Formula & Space group & Theory & Estimated band-gap energy [eV] \\
\hline
Ba3CdTe4 & Pmn21 & ML-DFT-HSE06 & 2.26 \\